Machine-learning estimates, not calculations

P4/mmm CoPt(100) on Fm-3m HfB12(110); ML-r2SCAN+rVV10; work of separation W_sep 4.88 J m-2
R-3m MoB2(01-12) on Pnma Ru2Si(100); ML-r2SCAN+rVV10; work of separation W_sep 4.82 J m-2
rhombohedral HgIn (11-20)/monoclinic AlNbO4 (001) stack; ML-r2SCAN+rVV10 (remark: this method failed a lab check: work of separation); work of separation W_sep 0.4 J m-2
B2 ThTe (110)/cubic LaPd3 (100) stack; ML-r2SCAN+rVV10; work of separation W_sep 2.97 J m-2
face-centered cubic Pb (110)/trirutile-type Bi2MgO6 (110) stack; ML-r2SCAN+rVV10 (remark: this method failed a lab check: work of separation); work of separation W_sep 2.88 J m-2
orthorhombic ZnAs (010)/sulvanite-type Cu3VSe4 (110) stack; ML-r2SCAN+rVV10; work of separation W_sep 0.86 J m-2
cubic Mo3Ga (110)/tetragonal FePt (101) stack; ML-r2SCAN+rVV10; work of separation W_sep 4.17 J m-2
Ba(110) on Ta-ended Ta2N(0001) (ε-Fe2N structure); ML-r2SCAN+rVV10 (remark: this method has passed no lab check, and failed one on pairs that react); work of separation W_sep 2.08 J m-2
body-centered cubic W (110)/rhombohedral SbI3 (01-12) stack; ML-r2SCAN+rVV10 (remark: this method failed a lab check: work of separation); work of separation W_sep 1.95 J m-2
tetragonal CuAl2 (110)/ReO3-type UO3 (100) stack; ML-r2SCAN+rVV10 (remark: this method failed a lab check: work of separation); work of separation W_sep 1.95 J m-2
tetragonal CuAu (001)/orthorhombic LaAsTe (001) stack; ML-r2SCAN+rVV10 (remark: this method failed a lab check: work of separation); work of separation W_sep 1.95 J m-2
interface between Ir (001) and YF3 (001); ML-r2SCAN+rVV10 (remark: this method failed a lab check: a work of adhesion's change between two substrates); work of separation W_sep 0.89 J m-2